Machine-learning estimates, not calculations

Task: estimate the ML-estimated r2SCAN meta-GGA result for Bi migration by the interstitial mechanism in Cu2O (Pn-3m) (cuprite, charge +5).
Answer: migration barrier 1.39 eV

Q: What does estimated HSE06 hybrid DFT give for the As-Sc pair (As(Ga)–Sc(Ga)) in zinc-blende gallium monophosphide (remark: shallow levels aren't counted)?
A: The charge-state transition level (1+/2+) referenced to the VBM is 0.82 eV.

Task: estimate the ML-HSE06 hybrid DFT result for the Ba-H pair (Ba(In)–H(i)) in ZB indium monophosphide.
Answer: E_bind (positive = bound) for p-type limit, E_F = E_v 0.46 eV

Task: estimate the surrogate HSE06 hybrid DFT result for the Sb-Cu pair (Sb(La)–Cu(i)) in hexagonal lanthanum sesquioxide (remark: shallow levels aren't counted).
Answer: charge-state transition level (1+/3+) referenced to the VBM 2.8 eV

Task: estimate the ML-predicted r2SCAN meta-GGA result for interstitial Fe (Fe(i)) diffusion in rutile titanium(IV) oxide (q = +2).
Answer: migration barrier 1.26 eV

Q: What does ML-HSE06 hybrid DFT give for the C-C pair (C(Al)–C(i)) in alpha-aluminum(III) oxide (remark: shallow levels aren't counted)?
A: The charge-state transition level (2+/3+) under the CBM is 5.48 eV.

Task: estimate the surrogate r2SCAN meta-GGA result for Sr migration by the interstitial mechanism in SiC (F-43m) (3C, charge +2).
Answer: migration barrier 2.31 eV

Task: estimate the estimated HSE06 hybrid DFT result for the B-Si pair (B(C)–Si(C)) in cubic diamond (carbon).
Answer: E_bind (positive = bound) for B(C)^{1-} + Si(C)^{0} + h⁺ -> (B(C)-Si(C))^{0} 0.29 eV